Estimated by a model fitted to DFT

Crystal & Space group & System & Theory & Remark & Result \\
\hline
polar orthorhombic HfO2 & Pca21 & Fe on Hf's site next to interstitial F & surrogate HSE06 & shallow levels aren't counted & transition level above valence band (0/-1) 1.34 eV \\
4H-SiC & - & Zn occupying one Si site as a nearest neighbour of substitutional Si on the C site & surrogate HSE06 & shallow levels aren't counted & E(0/-1) − E_VBM 1.16 eV \\